# ML estimates for possibly hypothetical materials

We ran ML-r²SCAN on Ba₈Al₂Pt₃Au₄ (I4/mmm, #139) and found that its ħω_p (max) is 2.4 eV. When Zr₄Mn₂Cu₃Ag₃ (Fmmm, #69) is calculated with ML-r²SCAN, the ħω_p (max) is 3.4 eV. When Mg3Sn2Ga (Cmmm) is calculated with ML-r²SCAN, the ħω_p (max) is 9.1 eV. We ran ML-r²SCAN on Sc4GeN2S (P-6m2) and found that its ħω_p (max) is 4.3 eV. We ran ML-r²SCAN on La2Bi4BPd4Rh3 (P-4m2) and found that its ħω_p (max) is 3.8 eV. We ran ML-r2SCAN+rVV10 on Ta₂Bi₃Te₃Pt₂ (Pmn2₁, #31) and found that its ħω_p (max) is 3.2 eV. When Ti2Ni12P7 (P-6) is calculated with ML-r²SCAN, the ħω_p (max) is 2.1 eV. We ran ML-r²SCAN on BaIr2SbF (P4/mmm) and found that its ħω_p (max) is 3.4 eV. When Ca₂Zr₂Ni₂B₁₄Ru₃ (Cmmm, #65) is calculated with ML-r²SCAN, the ħω_p (max) is 3.3 eV. We ran ML-r²SCAN on Mg₂Fe₃B₃Rh₁₀Au₂ (I4̄m2, #119) and found that its ħω_p (max) is 4.3 eV. We ran ML-r²SCAN on Sr6Mn2Ge9Pd20 (C2/m) and found that its ħω_p (max) is 3.0 eV. When ordered Zr₀.₇₅Ti₀.₂₅N (R3̄m, #166) is calculated with ML-r²SCAN, the ħω_p (max) is 7.5 eV. We ran ML-r²SCAN on Mg3Ir2Zn9 (Immm) and found that its ħω_p (max) is 5.7 eV. We ran ML-r²SCAN on MgZr₂Cr₂In₂Bi₂ (Imma, #74) and found that its ħω_p (max) is 2.7 eV. We ran ML-r²SCAN on La₂Ta₂GaC (Immm, #71) and found that its ħω_p (max) is 4.0 eV. We ran ML-r²SCAN on Pd₅PtTi₂ (Pbam, #55) and found that its ħω_p (max) is 2.5 eV. When Ta₉Fe₃Ag₆Pd₂S₁₅ (Pmm2, #25) is calculated with ML-r²SCAN, the ħω_p (max) is 1.8 eV. When SrZn₂InGe (P2₁/m, #11) is calculated with ML-r²SCAN, the ħω_p (max) is 5.0 eV. When La8PdAu4 (R-3m) is calculated with ML-r²SCAN, the ħω_p (max) is 2.2 eV. When YFe2Ni2Ir4Au30 (Pmn21) is calculated with ML-r²SCAN, the ħω_p (max) is 3.6 eV. When Ba₂PtSb₃ (Fmmm, #69) is calculated with ML-r2SCAN+rVV10, the ħω_p (max) is 3.1 eV. When Sr₈In₂Pt (C2/m, #12) is calculated with ML-r²SCAN, the ħω_p (max) is 2.0 eV. When Ba₂TaPd₇P₃ (I4̄m2, #119) is calculated with ML-r²SCAN, the ħω_p (max) is 3.6 eV. When TiNbAl₂ (P4/mmm, #123) is calculated with ML-r²SCAN, the ħω_p (max) is 5.4 eV. We ran ML-r²SCAN on HfV₃Mn₈ (I4₁/amd, #141) and found that its ħω_p (max) is 2.1 eV. When Y₂CaAg₆ (C2/m, #12) is calculated with ML-r²SCAN, the ħω_p (max) is 4.0 eV. We ran ML-r²SCAN on ZrPtIn (P-62m) and found that its ħω_p (max) is 4.7 eV. When Sc₂Pd₂InGa₃ (Cm, #8) is calculated with ML-r²SCAN, the ħω_p (max) is 4.6 eV. When Ti₈Nb₄In₃B₃C₆ (C2/m, #12) is calculated with ML-r²SCAN, the ħω_p (max) is 3.0 eV. When Sr₃AgIn₃Sn₂ (P6̄2m, #189) is calculated with ML-r²SCAN, the ħω_p (max) is 3.2 eV. We ran ML-r²SCAN on Sr₂Fe₅Si₃ (Ibam, #72) and found that its ħω_p (max) is 2.2 eV. We ran ML-r²SCAN on Ag5ZnGa4 (C2/m) and found that its ħω_p (max) is 7.0 eV.